Within ML-DD-RSH-CAM, an O vacancy in Rb2YAcO4 (P2/m) (remark: further charges may be stable) is found to have a transition level above valence band (0/-1) of 5.78 eV.
Within ML-hybrid DFT (HSE06), a Mg vacancy in Mg$_{3}$Be$_{3}$Zn$_{4}$S$_{10}$ (R-3m) (remark: further charges may be stable) is found to have a transition level above valence band (0/-1) of 0.61 eV.
N on Se's site in LaZnSe2 (P21/c) was studied in ML-r2SCAN with HSE06 band edges (remark: further charges may be stable), where its transition level above valence band (0/-1) equals 0.05 eV.
F on S's site in BeS (P63mc) was studied in ML-DD-RSH-CAM (remark: further charges may be stable), where its transition level above valence band (0/-1) equals 4.48 eV.
S vacancy in Li3Ag3P2S8 (R-3) was studied in ML-DD-RSH-CAM (remark: further charges may be stable), where its transition level above valence band (0/-1) equals 3.14 eV.
A Te-on-Au antisite defect in SrLaAuTe$_{2}$Se (Cmcm) was studied in ML-hybrid DFT (HSE06) (remark: further charges may be stable), where its transition level above valence band (0/-1) equals 0.96 eV.
Within ML-hybrid DFT (HSE06), interstitial N in C4H2Ag2O4 (P21/c) (remark: further charges may be stable) is found to have a transition level above valence band (0/-1) of 1.65 eV.
Within ML-hybrid DFT (HSE06), a Ni-on-Mo substitution in magnesium molybdate (P2/c) (remark: further charges may be stable) is found to have a transition level above valence band (0/-1) of 1.40 eV.
A F-on-Te substitution in Al$_{2}$SiTe (I-42d) was studied in ML-r2SCAN+rVV10 with HSE06 band edges (remark: further charges may be stable), where its transition level above valence band (0/-1) equals 1.07 eV.
Be on B's site in Cd3(BO3)2 (R-3c) was studied in ML-r2SCAN with HSE06 band edges (remark: further charges may be stable), where its transition level above valence band (0/-1) equals 1.15 eV.
Within ML-hybrid DFT (HSE06), Si on B's site in Na3BP2 (P21/c) (remark: further charges may be stable) is found to have a transition level above valence band (0/-1) of 1.52 eV.
Within ML-r2SCAN+rVV10 with HSE06 band edges, a Si-on-As antisite defect in Zn$_{2}$SiAs$_{2}$Se (I-4m2) (remark: further charges may be stable) is found to have a transition level above valence band (0/-1) of 0.21 eV.
A Be-on-Al substitution in aluminum antimonide (P4$_{2}$/mnm) was studied in ML-r2SCAN with HSE06 band edges (remark: further charges may be stable), where its transition level above valence band (0/-1) equals 0.06 eV.
Within ML-hybrid DFT (HSE06), a F-on-O substitution in beta-tin tetraborate (remark: further charges may be stable) is found to have a transition level above valence band (0/-1) of 4.49 eV.
A N-on-O substitution in thortveitite-type indium disilicate was studied in ML-hybrid DFT (HSE06) (remark: further charges may be stable), where its transition level above valence band (0/-1) equals 2.84 eV.
An O vacancy in carbon dioxide (P2$_{1}$/c) was studied in ML-r2SCAN with HSE06 band edges (remark: further charges may be stable), where its transition level above valence band (0/-1) equals 6.90 eV.